These notes report only estimates from a machine-learned model of what the named methods would give, not calculations or measurements. Some random noise has been added.

According to surrogate HSE06, the defect-pair binding energy (all species neutral, positive for attraction) for F at an interstitial site next to the Cl-on-O substitution in quartz-type GeO2 equals 3.6 eV.
Using surrogate HSE06, we find that the neutral-state binding energy for Pd substituting for Ge paired with Ni at an interstitial site at nearest-neighbour distance in SiGe (F-43m) is 1.62 eV.
For the neutral binding energy (referenced to the two isolated neutral defects, positive if pairing is favoured) of substitutional Cd on the Ge site and Sc at an interstitial site on neighbouring sites in SiGe, ordered as zinc blende (the real alloy is random), surrogate HSE06 yields 2.48 eV.
Method: surrogate r2SCAN; property: separation energy per unit area (after relaxation, impurity kept on the side that minimizes the energy); structure: a layer of Ir(111) on a substrate of GeO2(0001) (quartz structure) with O at 3/4 monolayer coverage sandwiched between them (remark: not checked against measurements); value: 0.1 J/m².
Property: interstitial-to-cluster binding energy; system: a single B interstitial trapped by the Mg4V cluster in silicon (remark: all defects neutral); surrogate HSE06 value: 3.9 eV.
At the surrogate HSE06 level, the pairing energy (isolated neutral defects minus neutral pair, positive if bound) for a single Au interstitial and substitutional Ru on the Si site in adjacent positions in the silicon lattice is 1.9 eV.
Going by surrogate HSE06, the association energy (energy released on pairing, with all species neutral) for the As-on-C substitution in the first coordination shell of substitutional Cu on the C site in C (Fd-3m) should be 2.9 eV.
This section concerns the S monovacancy adjacent to C occupying one S site in monolayer WS2, whose binding energy (energy released when two neutral defects form a neutral pair) in surrogate HSE06 is 0.9 eV.
The predicted work of separation after relaxation for TiN(001) bonded to LaPO4(010) (monazite structure) with 10.4 atoms of Ti per square nanometre in between (remark: this method failed a lab check: a work of adhesion's change between two substrates), using surrogate r2SCAN+rVV10, is 1.0 J/m².
Modelling one B atom in place of a host Ge atom at the buried interface of WSi2 (MoSi2 type)-covered Ge(001) (remark: an idealized interface) with surrogate r2SCAN, one finds that the interface segregation energy (lowest-energy interface site minus semiconductor bulk site) is about -0.2 eV.
The surrogate r2SCAN data give the segregation energy (minimum dopant energy over interface sites minus its energy within the semiconductor) for a single Ru interstitial where Ru2Si meets Ge(110) (remark: an idealized interface) as -2.5 eV.
Density functional theory with surrogate HSE06 puts the binding energy (energy released when two neutral defects form a neutral pair) for the Ag adatom and an added Pt atom on top of the layer in adjacent positions in the monolayer MoTe2 lattice at 2.21 eV.
Our surrogate r2SCAN estimate of the energy of segregation (dopant at the optimal interface site minus dopant in the semiconductor) for an interface between Re and Si(111) containing the C_Si substitutional defect (remark: an idealized interface) is -0.75 eV.
System: the nearest-neighbour configuration of Ta at an interstitial site and Zn at an interstitial site in germanium; functional: surrogate HSE06; pair binding strength (energy by which the neutral pair lies below its separate neutral constituents): 1.2 eV.
In the surrogate r2SCAN description of NbO(110) (niobium monoxide structure) coated with Ti(0001), with a sheet density of 1.4e15 F atoms per cm² at the boundary (remark: not checked against measurements), the separation energy per unit area (after relaxation, impurity kept on the side that minimizes the energy) is 0.72 J/m2.
